Estimates for ideal, clean interfaces

1. film of K2MgH4 (001) on AlSb (100): estimated r2SCAN+rVV10 work of separation 0.6 J/m²
2. film of ZrB12 (110) on LuIr2 (110): estimated r2SCAN+rVV10 work of separation 4.9 J/m²
3. film of Nb2Se (100) on In (001): estimated r2SCAN+rVV10 work of separation 1.4 J/m²
4. Fm-3m Al(111) on C2/m Sc2Si2O7(010): estimated r2SCAN+rVV10 (remark: this method failed a lab check: work of separation) work of separation 1.1 J/m²
5. I4/mmm VNi3(001) on F-43m CuBr(100): estimated r2SCAN+rVV10 (remark: this method failed a lab check: work of separation) work of separation 2.1 J/m²
6. Fm-3m NbN(100) on P4/nmm ThOTe(001): estimated r2SCAN+rVV10 (remark: this method failed a lab check: work of separation) work of separation 0.8 J/m²
7. film of Ta2B (001) on AlGaAs2 (100) [zincblende (110)]: estimated r2SCAN+rVV10 (remark: this method failed a lab check: work of separation) work of separation 2.9 J/m²
8. film of TmIn3 (111) on SrMg2Sb2 (0001): estimated r2SCAN+rVV10 (remark: this method failed a lab check: work of separation) work of separation 0.9 J/m²
9. film of MgI2 (0001) on Cd2GeAs4 (100): estimated r2SCAN+rVV10 work of separation 0.2 J/m²
10. film of K3Sb (0001) on Sc2O2S (0001): estimated r2SCAN+rVV10 work of separation 0.4 J/m²
11. film of Ga (001) on GeSe (001): estimated r2SCAN+rVV10 (remark: this method failed a lab check: work of separation) work of separation 0.6 J/m²
12. film of TiB (101) on AuBr (001): estimated r2SCAN+rVV10 (remark: this method failed a lab check: work of separation) work of separation 2.6 J/m²
13. film of WSi2 (001) on BaCu2S2 (001): estimated r2SCAN+rVV10 (remark: this method failed a lab check: work of separation) work of separation 2.3 J/m²
14. film of TaP (001) on CoPt (101): estimated r2SCAN+rVV10 work of separation 5.1 J/m²
15. film of Cu (110) on MnS (100): estimated r2SCAN+rVV10 (remark: this method failed a lab check: work of separation) work of separation 1.6 J/m²
16. film of AuSn (10-10) on Ta5B6 (010): estimated r2SCAN+rVV10 work of separation 2.1 J/m²
17. film of Mo (111) on MoB2 (10-14): estimated r2SCAN+rVV10 work of separation 4 J/m²
18. Pnma CaSnO3(100) on I-42d MgGeP2(110): estimated r2SCAN+rVV10 work of separation 1.5 J/m²
19. film of YPt2 (110) on HfSi2 (010): estimated r2SCAN+rVV10 work of separation 4.1 J/m²
20. I4/mcm CoSn2(100) on Pm-3m TaIr3(111): estimated r2SCAN+rVV10 work of separation 2.7 J/m²
21. film of AlP (110) on Li3N (10-10): estimated r2SCAN+rVV10 work of separation 1.6 J/m²
22. R-3m RbErO2(10-14) on P21/c Sr2B2O5(001): estimated r2SCAN+rVV10 work of separation 1 J/m²
23. film of Ca2Ge (011) on BeSe (110): estimated r2SCAN+rVV10 work of separation 0.8 J/m²
24. film of Pb2ZrTiO6 (110) [perovskite (100)] on LiCoO2 (10-14): estimated r2SCAN+rVV10 work of separation 2.3 J/m²